All results below come from a machine-learned surrogate that estimates what the named method would give; none is a calculation or measurement. Some random noise has been added.

The surrogate r2SCAN data give the impurity-modified work of separation for the Ba(110)/anti-CdI2-type Ta2C(01-11) junction incorporating a sheet density of 2.9e14 H atoms per cm² (remark: not checked against measurements) as 1.2 J/m².
The relaxed work of separation (impurity left on the energetically preferred surface) that surrogate r2SCAN+rVV10 assigns to an interface holding H at a dose of 1.6e14 cm^-2 between K(110) and Ta2C(01-11) (anti-CdI2 structure) (remark: this method has passed no lab check, and failed one on pairs that react) is 0.81 J/m2.
Our surrogate r2SCAN+rVV10 estimate of the work of separation for a layer of Pd(001) on a substrate of rock salt-type MgO(110) with 10.0 C atoms per square nanometre sandwiched between them (remark: this method failed a lab check: a work of adhesion's change between two substrates) is 1.5 J/m2.
In this work, the work of separation after relaxation for the Sb(0001)/W2B(101) (CuAl2 structure) junction incorporating N at an areal density of 6.9 nm^-2 (remark: not checked against measurements) at the surrogate r2SCAN level is 0.28 J/m2.
Q: What is the surrogate r2SCAN work of separation (relaxed, with the impurity staying on whichever surface gives the lower energy) for CuAu(101) bonded to B-ended NbB2(0001) (aluminium diboride structure) with 10.0 Cl atoms per square nanometre in between (remark: not checked against measurements)? A: about 0.5 J/m².
For the relaxed separation work of the Pd(001)-on-rutile-type RuO2(100) interface carrying Mn at an areal density of 8.4 nm^-2 (remark: this method has passed no lab check, and failed one on pairs that react), surrogate r2SCAN+rVV10 yields about 2.7 J/m².
[surrogate r2SCAN] The work of separation (relaxed separated slabs minus the joined interface, per unit area, with the impurity on its preferred side) for a film of Ca(111) on N-ended ε-Fe2N-type Ta2N(11-21) with a sheet density of 2.0e14 C atoms per cm² at the interface (remark: not checked against measurements) is 1.44 J/m2.
Estimated relaxed interfacial work of separation for the interface between Na(110) and TaN-ended ε-TaN-type TaN(0001) containing 7.5 atoms/nm² of F (remark: not checked against measurements) (surrogate r2SCAN): 1.41 J/m².
Modelling TiSi(110) (FeB structure) covered first with a sheet density of 7.2e14 O atoms per cm² and then with Au(001) (remark: not checked against measurements) with surrogate r2SCAN, one finds that the relaxed adhesion energy (work per area to split the interface, minimized over which surface keeps the impurity) is 1.1 J/m².
The predicted relaxed adhesion energy (work per area to split the interface, minimized over which surface keeps the impurity) for Ca(111) in contact with bixbyite-type Sc2O3(110) across an interface containing H at a coverage of 1.64 ML (remark: not checked against measurements), using surrogate r2SCAN, is 1.2 J/m².
